Estimates, from a fitted model

For each compound: ML-estimated band-gap energy [electron-volts]; ML-estimated incompressibility [GPa]; ML-estimated room-temperature thermal conductivity [W m⁻¹ K⁻¹]; ML-estimated enthalpy of formation [eV atom⁻¹]
NaBaSb₀.₁₈As₀.₈₂ 1.06 32.2 1.04 -0.99
CuBr₀.₂Cl₁.₈ 2.14 16.1 1.41 -0.73
Li₂Dy₂Ti₃O₁₀ 3.52 148 1.99 -3.34
NbRe0.02Ga0.98S4 1.83 32.7 2.31 -0.95
Ba₂ScZn₀.₁SbO₅.₉ 4.21 157 4.55 -3.03
CeTl2As2S7 1.85 27.0 0.65 -0.66
Al0.95In0.05N 5.43 202 30.4 -1.55
NiGeO3 3.77 203 9.7 -1.72